Neural-network predictions for known or invented materials (not calculations):

At the ML-r2SCAN+rVV10 level, Se<sub>79</sub>Bi<sub>21</sub> glass (remark: a learned potential made the glass) shows an E<sub>form</sub> of -0.06 eV atom⁻¹.

According to ML-r²SCAN, the (110) surface of Cs6Ta3V3Bi4O24 (C2/c) has an ionization potential of 4.96 eV.

According to ML-r2SCAN+rVV10, amorphous As23Se50S27 (remark: a learned potential made the glass) has an E of 12.5 GPa.

According to ML-r2SCAN+U and HSE06, Cs2BaU2O7 (I4/mmm) has a total (electronic + ionic) dielectric constant of 15.7.